Estimates, from a fitted model

For each compound: ML-estimated atomic volume [Å³]; ML-estimated shear modulus [GPa]
Ta3Nd7O18 [No. 1] is 14.15, 70
Co1.41Fe1.59O4 is 10.21, 66
K4Br2Te is 38.4, 8.0
BaAgZr2F11 is 14.53, 18
NaSb3Se2O12 [P-3m1] is 14.08, 29
AgTm2F5 is 14.64, 31
YCu2Sb2Se2O4 is 16.41, 33
Ba2TlCoO6 is 14.74, 38